Learned estimates of DFT results for known or invented materials

formula	functional	remark	electron barrier from the first layer into the second [eV]
In0.5625Ga0.4375As0.5P0.5/InxAl1−xSb (x = 0.375) interface, coherently strained to (001)-oriented In0.375Al0.625Sb	ML-HSE06 + spin-orbit coupling	this method failed a lab check	1.28
Si1−xGex (x = 0.9375)/AlAs1−xSbx (x = 0.625) interface, coherently strained to (001)-oriented GaAs	ML-HSE06 + spin-orbit coupling	this method failed a lab check	-0.14
AlxGa1−xN (x = 0.1875)/In0.0625Al0.6875Ga0.25N interface, coherently strained to (0001)-oriented Al0.75Ga0.25N	ML-HSE06 + spin-orbit coupling	this method failed a lab check	0.37
GaAs1−xSbx (x = 0.375)/InxAl1−xSb (x = 0.25) interface, coherently strained to (001)-oriented InAs	ML-HSE06 + spin-orbit coupling	this method failed a lab check	0.95
AlxGa1−xN (x = 0.875)/InxAl1−xN (x = 0.1875) interface, coherently strained to (0001)-oriented AlN	ML-HSE06 + spin-orbit coupling	this method failed a lab check	-1.00
Zn0.8125Cd0.0625Mg0.125Te/In0.0625Al0.9375As0.75P0.25 interface, coherently strained to (001)-oriented In0.5625Ga0.4375P	ML-HSE06 + spin-orbit coupling	this method failed a lab check	-0.44
MgTe/Hg0.125Cd0.875S0.125Te0.875 interface, coherently strained to (001)-oriented CdTe	ML-HSE06 + spin-orbit coupling	this method failed a lab check	-1.36
GaAs1−xSbx (x = 0.25)/InxGa1−xAs (x = 0.4375) interface, coherently strained to (110)-oriented GaP	ML-HSE06 + spin-orbit coupling	this method failed a lab check	-0.21
AlAs/InxAl1−xAs (x = 0.5) interface, coherently strained to (001)-oriented GaAs	ML-HSE06 + spin-orbit coupling	this method failed a lab check	-0.01
In0.9375Ga0.0625P/In0.4375Al0.5Ga0.0625P on In0.25Al0.75P(001)	ML-HSE06 + spin-orbit coupling	this method failed a lab check	0.23
Hg0.625Mg0.375S0.8125Se0.1875/InAs1−xPx (x = 0.4375) interface, coherently strained to (001)-oriented InP	ML-HSE06 + spin-orbit coupling	this method failed a lab check	0.22
ZnS1−xTex (x = 0.3125)/AlxGa1−xAs (x = 0.25) interface, coherently strained to (001)-oriented GaAs	ML-HSE06 + spin-orbit coupling	this method failed a lab check	0.05
Zn0.3125Cd0.25Mg0.4375S/HgxMg1−xS (x = 0.3125) interface, coherently strained to (001)-oriented ZnSe	ML-HSE06 + spin-orbit coupling	this method failed a lab check	-0.59
In0.375Ga0.625P/InAs0.25P0.75 on AlP(001)	ML-HSE06 + spin-orbit coupling	this method failed a lab check	-0.56
In0.125Al0.875N/In0.1875Ga0.8125N on GaN(0001)	ML-HSE06 + spin-orbit coupling	this method failed a lab check	-1.16
CdS0.6875Te0.3125/In0.8125Al0.125Ga0.0625As0.75Sb0.25 on Zn0.5Cd0.5Te(001)	ML-HSE06 + spin-orbit coupling	this method failed a lab check	-0.32
In0.625Ga0.375As/GaAs0.125P0.875 on GaP(001)	ML-HSE06 + spin-orbit coupling	this method failed a lab check	0.69
In0.5Ga0.5As/GaAs0.3125Sb0.6875 on GaSb(001)	ML-HSE06 + spin-orbit coupling	this method failed a lab check	0.45
InxGa1−xAs (x = 0.9375)/GaAs1−xSbx (x = 0.375) interface, coherently strained to (001)-oriented InP	ML-HSE06 + spin-orbit coupling	this method failed a lab check	0.52
In0.875Al0.125As0.8125Sb0.1875/AlP interface, coherently strained to (001)-oriented GaSb	ML-HSE06 + spin-orbit coupling	this method failed a lab check	0.27
In0.75Al0.25As0.3125P0.125Sb0.5625/HgxMg1−xTe (x = 0.3125) interface, coherently strained to (110)-oriented CdTe	ML-HSE06 + spin-orbit coupling	this method failed a lab check	0.81
Al0.5Ga0.5As0.3125P0.6875/AlAs0.75P0.125Sb0.125 interface, coherently strained to (001)-oriented AlAs0.9375P0.0625	ML-HSE06 + spin-orbit coupling	this method failed a lab check	0.01
In0.8125Al0.1875As0.5P0.5/GaAs1−xSbx (x = 0.5625) interface, coherently strained to (110)-oriented InP	ML-HSE06 + spin-orbit coupling	this method failed a lab check	0.18
Zn0.1875Cd0.8125Se/Hg0.4375Cd0.5625Se on AlAs0.3125Sb0.6875(001)	ML-HSE06 + spin-orbit coupling	this method failed a lab check	-0.64